# A fitted model's guesses for real and hypothetical materials (not simulated directly)

With ML-r2SCAN meta-GGA, we obtain for Cu2NiP3N6O27 in C2/c a hole mass of 11.1 m_e.

Calculations on H10Zn2N2 in Pc with ML-r²SCAN+rVV10 yield a mean electron effective mass of 0.67 electron masses.

Calculations on monoclinic Sr₃Cu₄Al₂ in #12 with ML-r2SCAN meta-GGA yield a plasma frequency of 3.69 eV.

With ML-r2SCAN meta-GGA, we obtain for orthorhombic C₈H₄BrNO₃ in #33 a hole mass of 6.2 m_e.